Crystal, Symmetry, Functional, Vibrational free energy at 1000 K [meV atom⁻¹]
CdGaSbTe, R3m, ML-r2SCAN+rVV10, -495
monoclinic CaVMn₄O₁₂, C2/c, ML-r2SCAN+U, -162